Estimates for ideal, clean interfaces

Within ML-predicted r2SCAN+rVV10, I-42d CuAlS2(110) on F-43m AlP(110) is found to have a work per unit area to separate the interface into two free surfaces of 1.78 J/m^2.
fcc Au(110) with a CsCl-type NdZn(110) overlayer was studied in ML-predicted r2SCAN+rVV10, where its work per unit area to separate the interface into two free surfaces equals 3.02 J/m^2.
Within ML-predicted r2SCAN+rVV10, half-Heusler TaRuSb(100) with a cubic LaNi2(111) overlayer (remark: this method failed a lab check: work of separation) is found to have a work per unit area to separate the interface into two free surfaces of 2.25 J/m^2.
Within ML-predicted r2SCAN+rVV10, rhombohedral MoS2(0001) with a cubic CoGa(110) overlayer (remark: this method failed a lab check: work of separation) is found to have a work per unit area to separate the interface into two free surfaces of 0.73 J/m^2.